formula, symmetry, functional, vib. free energy (298 K) [meV per atom]
orthorhombic SrCoO3, Pna2_1, ML-r2SCAN, 37
monoclinic Y3SbO3, C2/m, ML-r2SCAN, 5
rhombohedral Zn2Al3CrO8, R-3m, ML-r2SCAN+U, 67
orthorhombic Cd2GeS4, Pnma, ML-r2SCAN, -18
Ca2Th3O8, C2/m, ML-r2SCAN, 20
Rb6Ba7HfNb3O23, R-3, ML-r2SCAN, -3
orthorhombic Y(SeO3)Cl, Pnma, ML-r2SCAN, 17
cubic Cs3PSe3, P2_13, ML-r2SCAN+rVV10, -74
orthorhombic La2CuS5, Pnma, ML-r2SCAN, -18
trigonal YInTeO6, P-31c, ML-r2SCAN, 43
CuThO2, R-3m, ML-r2SCAN, 4
NaBiSe2, R-3m, ML-r2SCAN+rVV10, -54
monoclinic MgMo3(BO3)4, C2, ML-r2SCAN+U, 82
monoclinic BaNiFeF7, Cc, ML-r2SCAN+U, 11
GeSnTe, R-3m, ML-r2SCAN+rVV10, -53
tetragonal Ba3SiO5, P4/ncc, ML-r2SCAN, 14
rhombohedral Cs6Ir5O15, R32, ML-r2SCAN+U, 12
monoclinic RbCd(HSeO3)2Br, P2/c, ML-r2SCAN, 50
orthorhombic Ba4Ni3O10, Cmce, ML-r2SCAN, 25
BaAl2Se4, I-4, ML-r2SCAN, -29
MnRuZr, Pnma, ML-r2SCAN, -21
trigonal Y2TeS2, P-3m1, ML-r2SCAN+rVV10, -23
rhombohedral Ca2Hf7O16, R-3, ML-r2SCAN, 38
cubic Sr2BiTaO6, Pm-3n, ML-r2SCAN, 0
cubic Cu3ScSe4, P-43m, ML-r2SCAN, -38
trigonal Be2ZnAs2, P3m1, ML-r2SCAN, 5
hexagonal V5Si3B, P6_3/mcm, ML-r2SCAN, 38
rhombohedral FeCoMo2F11, R-3m, ML-r2SCAN+U, 15
orthorhombic CaMgB14, Imma, ML-r2SCAN, 111
monoclinic Y5Ni2Sn5Pd3, Pm, ML-r2SCAN, -41
RbLiWO4, Cc, ML-r2SCAN, 20
rhombohedral SrIn2As2O7, R32, ML-r2SCAN, 17